These calculated values have been blurred a little, so none is exact

Formula, Space group, System, Theory, Acceptor ionization energy (0/-) [eV]
α-Al2O3, R-3c, Ge on Al's site next to Hf on Al's site, approximate HSE06, 7.1